# Machine-learning estimates for possibly hypothetical materials (not first-principles results)

According to ML-r2SCAN+rVV10, cubic Y₂AuIn (Fm3̄m, #225) has a formation energy per atom of -0.74 eV atom⁻¹.
According to ML-r2SCAN+rVV10, a-Ge₁₁As₁₃P₅Se₇₁ (remark: a learned potential made the glass) has a ΔEf of -0.06 eV atom⁻¹.
According to ML-r2SCAN, monoclinic Ba₄Pd₂Al (Cm, #8) has a predicted bandgap energy of 0.00 eV.
At the ML-HSE06 level, a lanthanum substitutional on barium in orthorhombic BaYCuTe₃ (Cmcm, #63) (remark: further charges may be stable) shows a (+1/0) charge transition level above the VBM of 1.12 eV.
According to ML-r2SCAN, monoclinic Na₅SiAs₃ (P2₁/c, #14) has an effective mass of electrons of 0.78 mₑ.
At the ML-r2SCAN level, Ti/W site exchange in monoclinic TiWN₃ (Cm, #8) (charge: 0) shows a formation energy of a close antisite pair of -0.33 eV.
At the ML-r2SCAN level, Cu/Bi site exchange in orthorhombic TbCuBi₂ (Pnma, #62) (charge: 0) shows a formation energy of a close antisite pair of 2.41 eV.
According to ML-r2SCAN+rVV10, a-Sn₇Ga₃Se₈₁S₉ (remark: a learned potential made the glass) has a density ρ of 4.21 g/cc.
According to ML-r2SCAN with HSE06's shift, a-(ZrO₂)₀.₆₈(TiO₂)₀.₃₂ (remark: a learned potential made the glass; this method failed a lab check) has a predicted Tauc band gap of 4.34 eV.
According to ML-r2SCAN+U, the (010) monoclinic V₂(PO₄)₃ surface (P2₁/c, #14) has a specific surface energy of 0.75 J/m².
According to ML-r2SCAN, Hf3RhPt2ZnIn2 (Amm2) has an incompressibility of 159 GPa.
According to ML-r2SCAN, rhombohedral Sc₂Th₂CN₃ (R3̄m, #166) has a formation energy per atom of -1.49 eV atom⁻¹.